These calculated values have been blurred a little, so none is exact

Task: estimate the approximate HSE06 result for Sc on Hf's site next to Ti on Hf's site in monoclinic HfO2.
Answer: binding energy (positive if they attract) (between neutral defects) 0.41 eV